Approximate values: calculated results with some random noise added.

Within the approximate HSE06 + SOC approximation, the CBO (second layer − the first layer) for the interface of Ga₀.₆₈₇₅In₀.₃₁₂₅N with Ga₀.₈₁₂₅In₀.₁₈₇₅N, coherently strained to (0001)-oriented In₀.₃₁₂₅Ga₀.₆₈₇₅N takes the value 0.2 eV.
Using approximate HSE06 + SOC, we find that the CBO (second layer − the first layer) for the interface of Cd₀.₈₇₅Mg₀.₁₂₅S₀.₁₂₅Te₀.₈₇₅ with CdTe, coherently strained to (001)-oriented CdTe is about 0.18 eV.
With the approximate HSE06 + SOC functional, the CBO (second layer − the first layer) for the interface of ZnTe₀.₁₂₅Se₀.₈₇₅ with Mg₀.₇₅Hg₀.₂₅S, coherently strained to (110)-oriented ZnSe works out to about -0.22 eV.
Result for the interface of CdTe₀.₁₂₅S₀.₈₇₅ with CdTe₀.₃₁₂₅S₀.₆₈₇₅, coherently strained to (001)-oriented ZnTe, approximate HSE06 + SOC level, CBO (second layer − the first layer): about 0.06 eV.
